Estimates, from a fitted model

For each compound: ML-estimated elastic constant C12 [GPa]; ML-estimated highest zone-center phonon frequency [cm⁻¹]; ML-estimated volume modulus [GPa]; ML-estimated volume per atom V₀ [Å³]; ML-estimated melting point [kelvin]
Sn0.99Ge0.01S2 | 33 347 29.2 23 1000
Ba3Co2I2O5 | 47 644 51 21 1500
Mn2.43Fe0.47Sr0.096Ca0.024Al1.98Si3O12 | 110 1010 177 9.9 1700
CaCu | 28 196 35.3 25 850
NbVS | 120 423 172 15.0 2000
SrClHf | 25 213 43.0 28 1400
Hf0.94Y0.06O1.909 | 150 758 195 11.5 2600
Ca4Ge5Re3 | 42 286 84 21 1700